Machine-learning estimates for real and hypothetical materials (not first-principles results).

ML-r²SCAN run on monoclinic DyP2Se6Tl (P21, no. 4), neutral V_Se center, μ_Se at the Se-rich limit finished: formation energy = 1.05 eV